Estimated by a model fitted to DFT

Im3̄m Mo (111)/P6₃/mcm Sc₅Si₃ (101̄0) junction / ML-predicted r²SCAN+rVV10 / work of separation W_sep 3.7 J/m^2
P4/mmm TaRu(110) on P63mc GaN(10-10) / ML-predicted r²SCAN+rVV10 (remark: this method failed a lab check: work of separation) / work of separation W_sep 3.2 J/m^2
Pbam Ru₅Si₃ (010)/I4/mmm Rb₂HgO₂ (101) junction / ML-predicted r²SCAN+rVV10 (remark: this method failed a lab check: work of separation) / work of separation W_sep 0.9 J/m^2
P6₃/mmc NiSb (101̄0)/I4₁/amd MoB (001) junction / ML-predicted r²SCAN+rVV10 / work of separation W_sep 1.6 J/m^2
Pm-3m LaMg(111) on Fddd RuGa2(001) / ML-predicted r²SCAN+rVV10 (remark: this method failed a lab check: work of separation) / work of separation W_sep 2.6 J/m^2
Pnma LaLuO₃ (100)/P4mm PbTiO₃ (100) junction / ML-predicted r²SCAN+rVV10 / work of separation W_sep 1.9 J/m^2
Pnma SrNbO₃ (010)/R3̄m NaInSe₂ (101̄4) junction / ML-predicted r²SCAN+rVV10 (remark: this method failed a lab check: work of separation) / work of separation W_sep 1.5 J/m^2
CoAl (110) on top of BaO (110) / ML-predicted r²SCAN+rVV10 (remark: this method failed a lab check: a work of adhesion's change between two substrates) / work of separation W_sep 1.1 J/m^2